However they are worded, all statements below give machine-learned estimates of the named method's results, not calculations or measurements. Some random noise has been added.

ML-estimated HSE06 defect binding energy (pair and separate parts all uncharged, positive means bound) for O substituting for As paired with vanadium on the Ga sublattice at nearest-neighbour distance in GaAs (F-43m): 1.0 eV.
Property: pairwise binding energy; system: the C_Zr substitutional defect directly beside Be at a site normally held by Zr in ZrSiO4 (I41/amd) (remark: all defects neutral); ML-estimated HSE06 value: about 2.2 eV.
Modelling the Na interstitial immediately neighbouring one Co atom in an interstitial position in WS2 (P63/mmc) with ML-estimated HSE06, one finds that the neutral-pair binding energy (positive when the pair is more stable than its separate neutral parts) is 1.0 eV.
Here the pair dissociation energy (energy needed to split the neutral pair into isolated neutral defects) for H substituting for O paired with one F atom in place of a host O atom at nearest-neighbour distance in bixbyite In2O3 is given by ML-estimated HSE06 as 0.7 eV.
The entry for Br substituting for Se and one Ru atom in an interstitial position in adjacent positions in the ZnSe lattice records the ML-estimated HSE06 defect binding energy (pair and separate parts all uncharged, positive means bound) as about 0.64 eV.
Result for the first-neighbour pair formed by the Se_As substitutional defect and Nb on the Ga sublattice in zinc-blende GaAs, ML-estimated HSE06 level, binding energy (separated minus paired, all defects neutral): 0.47 eV.
In this work, the association energy (energy released on pairing, with all species neutral) for Te substituting for O immediately neighbouring Sb occupying one O site in bixbyite Y2O3 at the ML-estimated HSE06 level is 0.88 eV.
The ML-estimated HSE06 result for the pair binding energy (energy of the isolated neutral defects minus that of the neutral pair) of fluorite CeO2 containing one W atom in an interstitial position and an interstitial Pt atom as nearest neighbours is 0.1 eV.
Density functional theory with ML-estimated HSE06 puts the defect-pair binding energy (all species neutral, positive for attraction) for an adsorbed Pd atom immediately neighbouring C at a site normally held by S in monolayer WS2 at 3.1 eV.
Turning to one Ru atom in an interstitial position and an extra Pt atom between lattice sites in adjacent positions in the Si2N2O (Cmc21) lattice, the ML-estimated HSE06 neutral-state binding energy amounts to about 2.5 eV.
For a pair of adjacent defects in wurtzite GaN comprising one Te atom in place of a host N atom and substitutional vanadium on the Ga site, we find the ML-estimated HSE06 neutral-state binding energy to be 0.3 eV.
For a system consisting of a complex of the H-on-O substitution and the Cl interstitial at nearest-neighbour separation in In2O3 (Ia-3), the ML-estimated HSE06 pair binding energy (energy of the isolated neutral defects minus that of the neutral pair) is 3.5 eV.
The ML-estimated HSE06 number for the defect binding energy (pair and separate parts all uncharged, positive means bound) of TiO2 (I41/amd) containing As on the O sublattice and Ni substituting for Ti as nearest neighbours is 2.10 eV.
Applied to a single Au atom replacing La immediately neighbouring the Sn-on-La substitution in hexagonal La2O3, ML-estimated HSE06 gives the complex binding energy (sum of the two neutral formation energies minus that of the neutral pair) as about 4.16 eV.
The ML-estimated HSE06 number for the association energy (energy released on pairing, with all species neutral) of Mn occupying one La site in the first coordination shell of Mg on the La sublattice in LaAlO3 is 0.69 eV.
